| Crystal | Theory | γ_int [J/m^2] |
|---|---|---|
| Ir2Si in contact with N-terminated diamond(001) | ML-r2SCAN | 3.54 |